Surrogate-model predictions

I41/amd MoB(001) on Pm-3m ZrRu(110) / ML-r²SCAN+rVV10 / interface separation energy 4.69 J/m²
Im-3m V(110) on I4122 CdAs2(100) / ML-r²SCAN+rVV10 (remark: this method failed a lab check: work of separation) / interface separation energy 2.98 J/m²
rhombohedral LiPb(01$\bar{1}$2)/tetragonal MnPd(110) / ML-r²SCAN+rVV10 / interface separation energy 1.94 J/m²
fluorite-type PtIn$_2$(110)/hexagonal NbAu$_2$(10$\bar{1}$1) / ML-r²SCAN+rVV10 / interface separation energy 2.56 J/m²
cubic Ba$_2$MgWO$_6$(100)/cubic AlP(110) / ML-r²SCAN+rVV10 / interface separation energy 1.24 J/m²
hexagonal MgB$_2$(0001)/monoclinic Ni$_3$Sn$_4$(20$\bar{1}$) / ML-r²SCAN+rVV10 / interface separation energy 2.98 J/m²
body-centered tetragonal In(110)/C40 NbGe$_2$(10$\bar{1}$1) / ML-r²SCAN+rVV10 / interface separation energy 1.66 J/m²
fcc Pd(100)/cubic K$_2$SnCl$_6$(100) / ML-r²SCAN+rVV10 (remark: this method failed a lab check: work of separation) / interface separation energy 0.45 J/m²